ML estimates (not simulated directly)

NaErTe2 (space group R-3m)
functional: ML-r2SCAN+rVV10 and r2SCAN
total IR intensity: 723 km/mol

KCuUSe3 (space group No. 63), (010) surface
functional: ML-r2SCAN meta-GGA
tensile surface stress τ averaged over in-plane directions: -0.15 N/m